Machine-learning estimates, not calculations

* YOF (space group R-3m), Ta migration by the interstitial mechanism, rhombohedral, charge +2: estimated r²SCAN migration barrier 1.79 eV
* tetragonal ZrO2, Zr-vacancy-assisted migration of Zr-site Sc, -5 charge state: estimated HSE06 migration barrier 2.97 eV
* bixbyite Y2O3, Y-vacancy-assisted migration of Y-site W, -2 charge state: estimated HSE06 migration barrier 3.19 eV
* ZnSe, Au_i diffusion, +1 charge state: ML-estimated r²SCAN migration barrier 0.45 eV
* diamond-cubic C, interstitial vanadium diffusion, +3 charge state: ML-r²SCAN migration barrier 2.5 eV
* zincblende BAs, B-vacancy-assisted migration of B-site Y, +1 charge state: ML-estimated r²SCAN migration barrier 4.02 eV
* hexagonal La2O3, Co_i diffusion, +2 charge state: surrogate r²SCAN migration barrier 0.94 eV
* zircon-type ZrSiO4, Be_i diffusion, +2 charge state: ML-HSE06 migration barrier 0.42 eV